# Predictions of a model fitted to DFT (not first-principles results)

compound, space group, theory, remark, estimated Eg [eV]
triclinic Mn₂₀H₁₀ClO₆F, P1̄, ML-DFT-HSE06, -, 0.9
FrGeH3, Pmn21, ML-DFT-HSE06, -, 2.6
orthorhombic Y₂ThGeTi₄, Amm2, ML-DFT-HSE06, -, 0.0
orthorhombic ZrTiTaAs₄, C222, ML-DFT-HSE06, -, 0.0
rhombohedral Na₆Nb₈O₁₅(PO₄)₅, R32, ML-DFT-HSE06, -, 0.0
cubic Fr₂NaTlCl₆, Fm3̄m, ML-DFT-HSE06, -, 3.2
Mg6Pb6Sn12As23I, P1, ML-HSEsol, -, 0.5
Ca3InO6, Pccn, ML-DFT-HSE06, -, 1.0
orthorhombic TiAsTe, Immm, ML-DFT-HSE06, -, 0.0
triclinic Ba₈LaMn₃V₄Cu₆O₂₈, P1̄, ML-DFT-HSE06, -, 1.9
Mg3MnCl8, R-3m, ML-DFT-HSE06, -, 5.4
cubic Pd₇InSe₂, I4̄3m, ML-DFT-HSE06, -, 0.0
cubic Ca₂FeH₆, Fm3̄m, ML-DFT-HSE06, -, 3.8
tetragonal Mg₃Al₂In₃GaS₁₂, I4̄, ML-DD-RSH-CAM with spin-orbit coupling, -, 4.2
monoclinic Ag₃Y₂LaS₆, C2/m, ML-DFT-HSE06, -, 2.8
triclinic Cs₆Ta₂In₂PoO₁₀, P1, ML-DFT-HSE06, -, 2.8
cubic La₆Cd₂Sn₃Te₂O₉, Fd3̄m, ML-DFT-HSE06, -, 0.4
monoclinic ordered Zr₀.₅Ti₁₀.₅In₄N₂, Pm, ML-DFT-HSE06, -, 0.0
tetragonal LaNiFeSnSb, P4/nmm, ML-DFT-HSE06, -, 0.0
PbPZn3, R-3, ML-HSE06+D3, -, 0.0
monoclinic AgCuGaBS₄, Pc, ML-DFT-HSE06, -, 3.0
hexagonal Tl₃Ce₂(CO₃)₄F, P6₃/mmc, ML-DFT-HSE06, -, 4.1
monoclinic La₂NiCrO₆, P2₁/c, ML-DFT-HSE06, -, 2.0
rhombohedral Eu₆TaO₁₂, R3̄, ML-DFT-HSE06, -, 0.0
Nd3RuBr3, P21/m, ML-DFT-HSE06, 4f levels left out, 0.0
tetragonal Cs₂NaSiH₃Te₂, I4cm, ML-HSEsol, -, 2.9
LaF3, C2, ML-DD-RSH-CAM, -, 11.3
elpasolite Cs₂NaBiCl₆, -, ML-HSEsol, -, 4.7
Nd2Sn2O7, P4/mmm, ML-DFT-HSE06, 4f levels left out, 4.1
monoclinic CdGa₄O₇, C2/c, ML-GW (G0W0@r²SCAN), -, 4.4
orthorhombic Th₂ZrO₆, Immm, ML-DFT-HSE06, -, 5.3
hexagonal BaVN₃, P6₃/mmc, ML-DFT-HSE06, -, 0.0